Surrogate-model predictions

compound	functional	remark	ideal work of separation [J m⁻²]
Pm-3m ScPd3(111) on C2/m TaTe2(20-1)	surrogate r²SCAN+rVV10	-	1.54
P4/mbm Ta3B2(100) on Pm-3m Sc3InN(110)	surrogate r²SCAN+rVV10	-	3.35
Cu(001) in contact with C49-structured ZrSi2(001)	surrogate r²SCAN+rVV10	this method has passed no lab check, and failed one on pairs that react	2.98
AgMg(110) on Ta-ended TaN(10−12) (tungsten carbide structure)	surrogate r²SCAN+rVV10	this method has passed no lab check, and failed one on pairs that react	2.61
F-43m BP(100) on P212121 Ag2SiO3(001)	surrogate r²SCAN+rVV10	-	3.03
cubic Li3Sb(110) with a rutile IrO2(100) overlayer	surrogate r²SCAN+rVV10	this method failed a lab check: work of separation	2.96
cubic CoO(100) with a cubic ScN(100) overlayer	surrogate r²SCAN+rVV10	-	1.27
Pnma PbBr2(001) on Pnnm OsAs2(010)	surrogate r²SCAN+rVV10	-	0.59
hexagonal Nd(0001) with a B20 PdGa(111) overlayer	surrogate r²SCAN+rVV10	-	2.94
I4/mcm Mo5Ge3(101) on Fm-3m BaF2(110)	surrogate r²SCAN+rVV10	this method failed a lab check: work of separation	0.8
hexagonal BN(0001) with a cubic Pd13Te3(111) overlayer	surrogate r²SCAN+rVV10	this method failed a lab check: work of separation	0.67
pyrochlore Bi2Ir2O7(111) with a tetragonal TiAl3(001) overlayer	surrogate r²SCAN+rVV10	-	3.63